Estimated by a model fitted to DFT

1. cubic Sc<sub>2</sub>O<sub>3</sub>, defect pair of a Ti substitutional on Sc and the vanadium interstitial: ML-hybrid DFT (HSE06) (remark: shallow levels aren't counted) (1+/0) thermodynamic transition level below the conduction band edge 1.31 eV
2. sapphire (Al<sub>2</sub>O<sub>3</sub>), Li<sub>Al</sub>–Li<sub>i</sub> pair: ML-estimated hybrid DFT (HSE06) (remark: shallow levels aren't counted) (2+/1+) thermodynamic transition level below the conduction band edge 7.78 eV
3. rutile SnO<sub>2</sub>, C<sub>O</sub>–Ga<sub>Sn</sub> pair: ML-estimated hybrid DFT (HSE06) (remark: shallow levels aren't counted) (5+/3+) thermodynamic transition level below the conduction band edge 1.28 eV
4. rhombohedral LaAlO<sub>3</sub>, Sc<sub>La</sub>–Cu<sub>i</sub> pair: ML-estimated hybrid DFT (HSE06) (remark: shallow levels aren't counted) (3+/2+) thermodynamic transition level below the conduction band edge 4.68 eV